{"formula": "K4Sb2Cl5F5", "sg": "Pc, No. 7", "xc": "ML-r²SCAN+rVV10", "hole effective mass mh* [m_e]": 5.4}
{"formula": "Sn(BF4)2 (tin(II) tetrafluoroborate)", "sg": "C2/m, No. 12", "xc": "ML-r²SCAN+rVV10", "hole effective mass mh* [m_e]": 3.7}
{"formula": "Si2Se3", "sg": "Pnma, No. 62", "xc": "an ML model of a calculation of effective masses (r²SCAN on HSE06+D3's structure, without spin-orbit coupling)", "direction-averaged hole mass [m_e]": 0.62}
{"formula": "Ba2CaSO6", "sg": "Cc, No. 9", "xc": "ML-r²SCAN", "hole effective mass mh* [m_e]": 4.1}
{"formula": "Co2(HPO3)3", "sg": "P63/m", "xc": "ML-r²SCAN+U", "hole effective mass mh* [m_e]": 18.4}
{"formula": "ZnGaMo2O8", "sg": "C2/c, No. 15", "xc": "ML-r²SCAN", "hole effective mass mh* [m_e]": 6.6}
{"formula": "SeOF2", "sg": "P21/c", "xc": "ML-r²SCAN+rVV10", "hole effective mass mh* [m_e]": 4.1}
{"formula": "LiAgYCl5", "sg": "C2/c, No. 15", "xc": "ML-r²SCAN+rVV10", "hole effective mass mh* [m_e]": 4.6}